Estimates for ideal, clean interfaces

I-4 ZnIn2Te4(100) with an I-42d CuInTe2(001) overlayer / ML-predicted r²SCAN+rVV10 / work of separation W_sep 1.28 J m⁻²
Fm-3m MgSe(100) with a Pnnm CrB4(100) overlayer / ML-predicted r²SCAN+rVV10 (remark: this method failed a lab check: work of separation) / work of separation W_sep 2.4 J m⁻²
CoAl(110)/corundum-type In2O3(11−20) / ML-predicted r²SCAN+rVV10 (remark: this method failed a lab check: a work of adhesion's change between two substrates) / work of separation W_sep 2.19 J m⁻²
Fm-3m SnTe(110) with a P-4m2 Si3Ge(112) [diamond structure (110)] overlayer / ML-predicted r²SCAN+rVV10 / work of separation W_sep 1.06 J m⁻²